W50Sn50 amorphous alloy (at.%) by ML-r2SCAN (remark: a learned potential made the glass) → energy of formation from the elements 0.51 eV/atom
KBa12Ir4 [Im-3] by ML-r2SCAN → bare plasma frequency ωpl 1.64 eV
cubic MgRhIrGa [F-43m] by ML-r2SCAN → rigidity modulus 101 GPa
a-Si0.67W0.28Y0.05O1.175N0.72 by ML-r2SCAN+rVV10 (remark: a learned potential made the glass) → gravimetric density 4.52 g/cc